Machine-learning estimates, not calculations

We ran ML-HSE06 on Be on Hf's site next to interstitial Li in monoclinic HfO2 (P21/c) (remark: shallow levels aren't counted) and found that its location of ε(+1/-1) above the valence band edge is 1.14 eV.

We ran estimated HSE06 on a defect pair of substitutional Sb on the C site and substitutional vanadium on the Si site in 4H-silicon carbide (remark: shallow levels aren't counted) and found that its donor level (+/0) below Ec is 1.55 eV.

We ran estimated r2SCAN on Cl_O–V_O pair with charge +3 in ZrO2 (tetragonal) and found that its hopping barrier for long-range diffusion is 1.4 eV.

When a nearest-neighbor pair of the O vacancy and Sr in place of one Zr atom in HfZrO4 (Pc) (an ordered alloy) is calculated with ML-HSE06, the binding energy for E_F pinned at the host's own trapped hole's level is 0.54 eV.